Estimated by a model fitted to DFT

- Cs₂GeF₆ (110) with an AgGaTe₂ (110) overlayer: ML-estimated r2SCAN+rVV10 W_sep 0.22 J/m2